Machine-learning estimates, not calculations

compound & method & remark & work of separation [J/m²] \\
\hline
Ca₃SnO(110) (Pm3̄m) with a CuAu₃(100) (Pm3̄m) overlayer & estimated r²SCAN+rVV10 & this method failed a lab check: work of separation & 2.05 \\
CuTe(001) (Pmmn) with a ScPt₃(100) (Pm3̄m) overlayer & estimated r²SCAN+rVV10 & - & 1.8 \\
P213 PtAl(111) on Fm-3m AcH2(111) & estimated r²SCAN+rVV10 & - & 2.9 \\
NaHoS₂(101̄4) (R3̄m) with a Ru₅Si₃(100) (Pbam) overlayer & estimated r²SCAN+rVV10 & this method failed a lab check: work of separation & 1.5 \\